Estimated by a model fitted to DFT

We ran ML-r²SCAN on fluorine hopping between interstitial positions in wurtzite GaN (P6_3mc, #186) (+1 charge state) and found that its migration barrier is 1.73 eV.
We ran estimated HSE06 on the calcium-fluorine pair (Ca_Ga–F_O) in InGaZnO4 (P2/m, #10) (an ordered alloy) and found that its binding energy (positive if they attract) (Ca_Ga(0) + F_O(+1) → Ca_Ga–F_O(+1)) is 0.48 eV.
We ran ML-estimated HSE06 on the rhenium-tantalum pair (Re_Hf–Ta_Hf) in ferroelectric orthorhombic HfO2 (remark: shallow levels aren't counted) and found that its transition level above valence band (-1/-2) is 4.89 eV.
We ran ML-HSE06 on the aluminum-beryllium pair (Al_C–Be_i) in 4H-SiC and found that its binding energy (positive if they attract) (Al_C(0) + Be_i(+2) → Al_C–Be_i(+2)) is 1.09 eV.
We ran estimated HSE06 on Fe on Al's site next to Zn on Al's site in alpha-Al2O3 (R-3c) and found that its binding energy (positive if they attract) (Fe_Al(+1) + Zn_Al(-1) → Fe_Al–Zn_Al(0)) is 0.69 eV.
When the beryllium-vacancy pair (Be_Ge–v_Ge) in diamond-cubic Ge is calculated with estimated HSE06, the binding energy (positive if they attract) (Fermi level at mid-gap) is 0.22 eV.
We ran ML-HSE06 on a defect pair of interstitial chromium and interstitial vanadium in diamond cubic Si and found that its binding energy (positive if they attract) (Cr_i(+1) + vanadium_i(0) → Cr_i–vanadium_i(+1)) is 1.03 eV.
We ran ML-estimated HSE06 on the boron-gallium pair (B_Ga–Ga_i) in β-Ga2O3 (remark: shallow levels aren't counted) and found that its transition level above valence band (+3/+1) is 3.38 eV.
When the strontium-vacancy pair (Sr_Zr–v_Zr) in m-ZrO2 is calculated with ML-HSE06 (remark: shallow levels aren't counted), the transition level above valence band (0/-2) is 1.56 eV.
We ran estimated HSE06 on Sb on C's site next to interstitial Co in C (Fd-3m) and found that its binding energy (positive if they attract) (Sb_C(+1) + Co_i(-1) → Sb_C–Co_i(0)) is 2.21 eV.
We ran ML-HSE06 on P on O's site next to Sn on Si's site in α-quartz SiO2 (P3221) and found that its binding energy (positive if they attract) (Fermi level at the valence band's top) is 3.46 eV.